Predictions of a model fitted to DFT for known or invented materials

Sc6O (space group Pnma) by ML-r²SCAN -> least unscreened plasma energy over polarisations 1.25 eV
La2Au2Si3 (space group Cmcm, no. 63) by ML-r²SCAN -> least unscreened plasma energy over polarisations 1.91 eV
Y2Ta4Al3N3 (space group C2/c, no. 15) by ML-r²SCAN -> least unscreened plasma energy over polarisations 1.95 eV
Ir3Pt8Bi (space group R3m, no. 160) by ML-r²SCAN -> least unscreened plasma energy over polarisations 3.23 eV
Rh3Cu2Ga8 (space group Cmmm, no. 65) by ML-r²SCAN -> least unscreened plasma energy over polarisations 4.87 eV
ScPd2Pt (space group P4/mmm) by ML-r²SCAN -> least unscreened plasma energy over polarisations 4.54 eV
NbVCo (space group P4/nmm, no. 129) by ML-r²SCAN -> least unscreened plasma energy over polarisations 2.96 eV
VLaSi4 (space group Cmmm, no. 65) by ML-r²SCAN -> least unscreened plasma energy over polarisations 1.95 eV
HfGe2Ca2 (space group P2/m) by ML-r²SCAN -> least unscreened plasma energy over polarisations 1.45 eV
Hf2InSc3 (space group R-3m) by ML-r²SCAN -> least unscreened plasma energy over polarisations 1.94 eV
CaScSn2Al (space group I-4m2, no. 119) by ML-r²SCAN -> least unscreened plasma energy over polarisations 2.28 eV
Ba2Pd4In3Sb (space group P-4m2, no. 115) by ML-r²SCAN -> least unscreened plasma energy over polarisations 2.14 eV
Sc4SnC2As (space group P-6m2, no. 187) by ML-r²SCAN -> least unscreened plasma energy over polarisations 0.28 eV
PdAu2Ga4 (space group R-3m, no. 166) by ML-r²SCAN -> least unscreened plasma energy over polarisations 6.06 eV
FeNiIr (space group Imm2, no. 44) by ML-r²SCAN -> least unscreened plasma energy over polarisations 3.37 eV
Zr6Ti3Mn4Co6Sb11 (space group R3, no. 146) by ML-r²SCAN -> least unscreened plasma energy over polarisations 1.14 eV
BaAl2Si2 (space group Cm) by ML-r²SCAN -> least unscreened plasma energy over polarisations 1.26 eV
VAgPt3 (space group C2/c, no. 15) by ML-r²SCAN -> least unscreened plasma energy over polarisations 2.41 eV
Ba2Pd2Ag15 (space group R-3m, no. 166) by ML-r²SCAN -> least unscreened plasma energy over polarisations 4.21 eV
Rh7Ir5 (space group Cmmm, no. 65) by ML-r²SCAN -> least unscreened plasma energy over polarisations 7.89 eV
Nb3Mg2S (space group P63/mmc, no. 194) by ML-r²SCAN -> least unscreened plasma energy over polarisations 2.69 eV
Y4SiC2Se (space group P-6m2, no. 187) by ML-r²SCAN -> least unscreened plasma energy over polarisations 0.24 eV
SrCo4N2 (space group Cmmm, no. 65) by ML-r²SCAN -> least unscreened plasma energy over polarisations 1.19 eV
CoIrP (space group F-43m, no. 216) by ML-r²SCAN -> least unscreened plasma energy over polarisations 6.50 eV